Surrogate-model predictions for possibly hypothetical materials (not calculations).

[ML-r2SCAN] SrLaTe2 (P4/mmm): C33 = 120 GPa
[ML-r2SCAN] rhombohedral MgIr4In3 (R-3m): absorptive part of the interband relative permittivity at 1 eV = 20.3